Rough figures, taken from calculations and perturbed at random

{"compound": "HfZrO4", "space_group": "Pc", "system": "Ga on Hf's site next to Y on Hf's site, an ordered alloy", "method": "approximate HSE06", "remark": "some electrons of Ga_Hf–Y_Hf(-4) may be the host's own; the host may rearrange around Ga_Hf–Y_Hf(-4)", "position of the -2/-4 level above the VBM [eV]": 5.43}
{"compound": "α-quartz SiO2", "system": "substitutional Hf on the Si sublattice paired with Mg at a Si site", "method": "approximate HSE06", "remark": "the host may rearrange around Hf_Si–Mg_Si(0)", "transition level above valence band (0/-1) [eV]": 3.76}